ML estimates for materials that may not exist (not first-principles results):

Q: What does ML-r2SCAN meta-GGA give for Al10 La7 Ru16 (P4/mbm, #127)?
A: The real part of the relative permittivity at 633 nm is 0.8.